Machine-learning estimates for real and hypothetical materials.

ML-r2SCAN+rVV10 with HSE06 band edges gives Fm-3m Pt(100) on Fm-3m KH(110) (remark: this method failed a lab check) an electron barrier of 0.85 eV.
ML-r2SCAN+rVV10 with HSE06 band edges gives hexagonal MoS2 (0001) with an orthorhombic NiSi (111) overlayer (remark: this method failed a lab check) an electron barrier of 0.53 eV.
ML-r2SCAN+rVV10 with HSE06 band edges gives tetragonal AlGaAs2 (001) [zincblende (100)] with an orthorhombic CrB (010) overlayer (remark: this method failed a lab check) an electron barrier of 1.00 eV.
ML-r2SCAN+rVV10 with HSE06 band edges gives Pnma Ni3B(011) on Pnma LaGaO3(110) (remark: this method failed a lab check) an electron barrier of 2.29 eV.
ML-r2SCAN+rVV10 with HSE06 band edges predicts that Pm-3m Ba3SnO(100) on Pnnm CaCl2(100), fit 4 (remark: this method failed a lab check) has an electron barrier of 1.38 eV.
ML-r2SCAN+rVV10 with HSE06 band edges predicts that ZrO2 (110) (P4_2/mnm) with a tetragonal Pt2Si (112) overlayer, lattice match 2 (remark: this method failed a lab check) has an electron barrier of 1.62 eV.
ML-r2SCAN+rVV10 with HSE06 band edges predicts that P63/mmc PtSb(10-11) on P42/mnm SnO2(100) (remark: this method failed a lab check) has an electron barrier of -0.12 eV.
ML-r2SCAN+rVV10 with HSE06 band edges predicts that rhombohedral CuInO2 (11-20) with an orthorhombic PtSi (101) overlayer (remark: this method failed a lab check) has an electron barrier of 0.49 eV.
ML-r2SCAN+rVV10 with HSE06 band edges predicts that Pm-3m YMg(100) on P4mm PbTiO3(100) (remark: this method failed a lab check) has an electron barrier of 0.20 eV.
ML-r2SCAN+rVV10 with HSE06 band edges gives rhombohedral NaErS2 (10-14) with a trigonal TiSe2 (0001) overlayer (remark: this method failed a lab check; 4f levels left out) an electron barrier of 2.62 eV.
ML-r2SCAN+rVV10 with HSE06 band edges gives I4/mmm In(101) on I4/mmm Ba2ZnN2(001) (remark: this method failed a lab check) an electron barrier of 0.38 eV.
ML-r2SCAN+rVV10 with HSE06 band edges predicts that tetragonal BaTe2 (112) with a tetragonal MoSi2 (001) overlayer (remark: this method failed a lab check) has an electron barrier of 0.78 eV.